Machine-learning estimates, not calculations

{"formula": "quartz (SiO2)", "sg": "P3221", "case": "Li_i interstitial next to interstitial nitrogen", "xc": "surrogate HSE06", "complex binding energy, Li_i(+1) + N_i(0) → Li_i–N_i(+1) [eV]": 0.41}
{"formula": "diamond cubic Si", "sg": "Fd-3m", "case": "single B atom replacing Si immediately neighbouring Na on the Si sublattice", "xc": "ML-predicted HSE06", "binding energy (positive if they attract) (B_Si(-1) + Na_Si(0) → B_Si–Na_Si(-1)) [eV]": 0.6}
{"formula": "monoclinic HfO2", "sg": "P21/c", "case": "complex of Ta substituting for Hf and W substituting for Hf", "xc": "ML-estimated HSE06", "fixed-charge binding energy (q = 0) [eV]": 0.11}
{"formula": "4H-SiC", "case": "I_Si–V_Si complex with charge 0", "xc": "surrogate r2SCAN", "long-range migration barrier [eV]": 4.64}
{"formula": "α-Al2O3", "case": "Be on Al's site next to Sn on Al's site", "xc": "ML-HSE06", "binding energy, neutral complex from neutral partners [eV]": 5.53}
{"formula": "wurtzite GaN", "case": "interstitial Ga next to interstitial Li", "xc": "ML-estimated HSE06", "remark": "shallow levels aren't counted", "CBM-referenced depth of ε(+4/+2) [eV]": 1.66}
{"formula": "monoclinic ZrO2", "case": "complex of substitutional carbon on the oxygen sublattice and a Cl_i interstitial", "xc": "ML-predicted HSE06", "charge-neutral pair binding energy [eV]": 1.63}